Estimates from a network trained on simulations for known or invented materials

[ML-r2SCAN+rVV10] MgB2Se6 bilayer (remark: this method failed a lab check): work of separation = 0.26 J/m²
[ML-DFT-HSE06] MnCrF4 (P21/c): electronic permittivity = 2.3
[ML-DFT-r2SCAN] PdAu3Zn4 (Pmma): plasma frequency = 7.8 eV
[ML-r2SCAN with HSE06 band edges] BaCu2GeS4 (P3121), K on Ba's site, in the growth that favours it most (remark: further charges may be stable): formation energy with Fermi level in mid gap = -0.2 eV
[ML-r2SCAN+rVV10 with HSE06 band edges] Cu(001) on MgCO3(10−14) (calcite structure): electron barrier = 2.5 eV
[ML-DFT-HSE06] KZrSe2F (C2/c): predicted band gap = 1.9 eV
[ML-r2SCAN+rVV10] (101)-oriented Ac2MgZrTe6 surface (P21/c): surface energy = 0.6 J/m²
[ML-DFT-r2SCAN] PuTe3 (Cmcm): bulk modulus = 36 GPa
[ML-DFT-r2SCAN] YMoN2 (Pnma): predicted band gap = 0.0 eV
[ML-DFT-r2SCAN] silver containing dissolved sodium at 550 kelvin: free energy of segregation to grain boundaries = -0.3 eV
[ML-r2SCAN+rVV10] amorphous Al18.8Hf16.4Si2Zr2O45.1N15.8 (remark: a learned potential made the glass): density = 6.5 g/cm³
[ML-DFT-r2SCAN] TiPt3Os4Ir4Zn3Al (P-43m): predicted band gap = 0.0 eV